Compound  Symmetry  Theory  Remark  Predicted band-gap energy [eV]
ZnCu2SeO6  Cc  ML-DFT-r2SCAN  -  1.0
MnBiSbSeS3  Cmc21  ML-r2SCAN+rVV10  -  1.2
Ho2Mg12Al2RhAu5  C222  ML-DFT-r2SCAN  4f levels left out  0.0
In12ScLa3  P-31m  ML-DFT-r2SCAN  -  0.0